## film of TiOs on 6H-SiC (0001)
ML-DFT (r2SCAN) results
γ_int: 2.50 J/m²

## AuIn2 on AlGaSb2(001)
ML-DFT (r2SCAN) results
γ_int: 0.54 J/m²

## film of HfNi₂Ga on InAlP₂ (001)
ML-DFT (r2SCAN) results
γ_int: 0.23 J/m²

## film of IrSi on F-terminated diamond (100)
ML-DFT (r2SCAN) results
γ_int: -2.20 J/m²

## film of PdGa₅ on Si (100), with segregated P
ML-DFT (r2SCAN) results
γ_int: 0.54 J/m²

## film of YAs on CdTe (001)
ML-DFT (r2SCAN) results
γ_int: 0.13 J/m²

## TiPt8 on β-Ga2O3(-201)
ML-DFT (r2SCAN) results
γ_int: 1.21 J/m²

## film of TiB on GaN (10-10)
ML-DFT (r2SCAN) results
γ_int: 0.84 J/m²

## film of PtGa₂ on InGaAs₂ (001)
ML-DFT (r2SCAN) results
γ_int: 0.85 J/m²

## FeAl on GaN(0001)
ML-DFT (r2SCAN) results
γ_int: 0.57 J/m²

## AuIn2 on α-Ga2O3(0001)
ML-DFT (r2SCAN) results
γ_int: 1.15 J/m²

## film of ScGa₃ on ZnO (0001)
ML-DFT (r2SCAN) results
γ_int: -4.09 J/m²

## film of MgAu on InP (100)
ML-DFT (r2SCAN) results
γ_int: 0.57 J/m²

## film of CoSi on InP (110)
ML-DFT (r2SCAN) results
γ_int: 1.71 J/m²

## film of VSn₂ on InAs (100)
ML-DFT (r2SCAN) results
γ_int: 0.67 J/m²

## film of YPt₂ on Cd₂SeTe (110)
ML-DFT (r2SCAN) results
γ_int: 0.22 J/m²